Machine-learning estimates, not calculations

At the estimated HSE06 level, P in place of one Si atom paired with a Be atom at an interstitial site in Si-I shows a binding energy of the pair in charge state +1 of 0.28 eV.
At the ML-HSE06 level, an interstitial O atom immediately neighbouring Mg occupying one Hf site in monoclinic HfO2 (space group P21/c) shows a binding energy (positive if they attract) (Mg_Hf(0) + O_i(+1) → Mg_Hf–O_i(+1)) of 1.33 eV.
At the ML-predicted HSE06 level, the 1NN complex of a single S atom replacing As with substitutional Li on the Ga site in zinc-blende GaAs shows an energy released by the reaction Li_Ga(-2) + S_As(+1) → Li_Ga–S_As(-1) of 1.18 eV.
At the ML-HSE06 level, F on O's site next to Si on O's site in rutile SnO2 shows a binding energy (positive if they attract) (F_O(+1) + Si_O(+4) → F_O–Si_O(+5)) of -0.89 eV.
According to estimated HSE06, a complex of substitutional Fe on the Mo sublattice and Re in place of one Mo atom in 2H-MoS2 has a binding energy (positive if they attract) (Fe_Mo(0) + Re_Mo(+1) → Fe_Mo–Re_Mo(+1)) of -0.09 eV.
According to ML-predicted HSE06, Ta at a site normally held by In directly beside an interstitial Co atom in bixbyite In2O3 (space group Ia-3) has a binding energy (Fermi level at the conduction band's bottom) of -0.51 eV.
According to ML-HSE06, a vacant Sb site and the N_Sb substitutional defect on neighbouring sites in zinc-blende GaSb (space group F-43m) has a pair binding energy at total charge +1 of 0.33 eV.
At the surrogate HSE06 level, the 1NN complex of Li at a site normally held by Ga with an interstitial Ni atom in beta-Ga2O3 shows a binding energy when E_F lies at mid-gap of 2.9 eV.